# ML estimates for real and hypothetical materials (not first-principles results)

an ML model of a dielectric-dependent hybrid + spin-orbit coupling predicts that LaAl0.25In0.75O3/Sr0.5Pb0.5TiO3 on K0.5Ag0.5NbO3(001) (remark: this method failed a lab check) has a valence band offset (first layer relative to the second layer) of -0.8 eV. an ML model of a dielectric-dependent hybrid + spin-orbit coupling predicts that the junction between strontium zirconate and BaZr<sub>0.5</sub>Ge<sub>0.5</sub>O<sub>3</sub>, strained to PrScO<sub>3</sub> (001) (remark: this method failed a lab check) has a valence band offset (first layer relative to the second layer) of -0.2 eV. an ML model of a dielectric-dependent hybrid + spin-orbit coupling predicts that the junction between barium titanate and lead metastannate, strained to BaZr<sub>0.5</sub>Ti<sub>0.5</sub>O<sub>3</sub> (001) (remark: this method failed a lab check) has a valence band offset (first layer relative to the second layer) of -0.1 eV. an ML model of a dielectric-dependent hybrid + spin-orbit coupling predicts that β-Al1.25Ga0.75O3/β-Al0.75Ga1.25O3 on β-In0.25Ga1.75O3(010) (remark: this method failed a lab check) has a valence band offset (first layer relative to the second layer) of -0.1 eV. an ML model of a dielectric-dependent hybrid + spin-orbit coupling gives PbTiO3/KTa0.75Nb0.25O3 on PrScO3(001) (remark: this method failed a lab check) a valence band offset (first layer relative to the second layer) of 1.0 eV. an ML model of a dielectric-dependent hybrid + spin-orbit coupling gives β-Al0.75In0.5Ga0.75O3/β-Ga2O3 on β-Al0.25Ga1.75O3(−201) (remark: this method failed a lab check) a valence band offset (first layer relative to the second layer) of 0.3 eV. an ML model of a dielectric-dependent hybrid + spin-orbit coupling predicts that the junction between strontium zirconate and La<sub>0.5</sub>Y<sub>0.5</sub>LuO<sub>3</sub>, strained to BaSn<sub>0.5</sub>Ti<sub>0.5</sub>O<sub>3</sub> (001) (remark: this method failed a lab check) has a valence band offset (first layer relative to the second layer) of -1.0 eV. an ML model of a dielectric-dependent hybrid + spin-orbit coupling predicts that the junction between KTa<sub>0.75</sub>Nb<sub>0.25</sub>O<sub>3</sub> and K<sub>0.5</sub>Na<sub>0.5</sub>SbO<sub>3</sub>, strained to K<sub>0.5</sub>Ag<sub>0.5</sub>Ta<sub>0.25</sub>Nb<sub>0.75</sub>O<sub>3</sub> (001) (remark: this method failed a lab check) has a valence band offset (first layer relative to the second layer) of 0.3 eV. an ML model of a dielectric-dependent hybrid + spin-orbit coupling gives the junction between β-Al<sub>1.25</sub>In<sub>0.25</sub>Ga<sub>0.5</sub>O<sub>3</sub> and β-(Al<sub>0.125</sub>Ga<sub>0.875</sub>)<sub>2</sub>O<sub>3</sub>, strained to β-Al<sub>0.75</sub>In<sub>0.5</sub>Ga<sub>0.75</sub>O<sub>3</sub> (−201) (remark: this method failed a lab check) a valence band offset (first layer relative to the second layer) of -0.1 eV. an ML model of a dielectric-dependent hybrid + spin-orbit coupling gives the junction between β-InLuO<sub>3</sub> and β-Ga<sub>2</sub>O<sub>3</sub>, strained to β-In<sub>0.5</sub>Ga<sub>1.5</sub>O<sub>3</sub> (001) (remark: this method failed a lab check) a valence band offset (first layer relative to the second layer) of 0.5 eV. an ML model of a dielectric-dependent hybrid + spin-orbit coupling predicts that β-In0.25Ga1.75O3/β-AlIn0.25Ga0.75O3 on β-Al0.25In0.25Ga1.5O3(−201) (remark: this method failed a lab check) has a valence band offset (first layer relative to the second layer) of 0.2 eV. an ML model of a dielectric-dependent hybrid + spin-orbit coupling gives the junction between β-Al<sub>1.25</sub>In<sub>0.5</sub>Ga<sub>0.25</sub>O<sub>3</sub> and β-Al<sub>0.5</sub>In<sub>0.5</sub>GaO<sub>3</sub>, strained to β-Ga<sub>2</sub>O<sub>3</sub> (−201) (remark: this method failed a lab check) a valence band offset (first layer relative to the second layer) of -0.3 eV. an ML model of a dielectric-dependent hybrid + spin-orbit coupling gives β-Al0.5In0.25Ga1.25O3/β-Al0.75Ga1.25O3 on β-In0.25Ga1.75O3(001) (remark: this method failed a lab check) a valence band offset (first layer relative to the second layer) of 0.1 eV. an ML model of a dielectric-dependent hybrid + spin-orbit coupling predicts that β-Bi2O3/β-Al0.5Ga1.5O3 on β-Al1.5In0.25Ga0.25O3(001) (remark: this method failed a lab check) has a valence band offset (first layer relative to the second layer) of 1.2 eV. an ML model of a dielectric-dependent hybrid + spin-orbit coupling gives the junction between La<sub>0.5</sub>Bi<sub>0.5</sub>Al<sub>0.5</sub>Sc<sub>0.5</sub>O<sub>3</sub> and K<sub>0.5</sub>Na<sub>0.5</sub>SbO<sub>3</sub>, strained to NdGaO<sub>3</sub> (001) (remark: this method failed a lab check) a valence band offset (first layer relative to the second layer) of 1.6 eV. an ML model of a dielectric-dependent hybrid + spin-orbit coupling gives KNbO3/PbTiO3 on LSAT(001) (remark: this method failed a lab check) a valence band offset (first layer relative to the second layer) of -1.3 eV.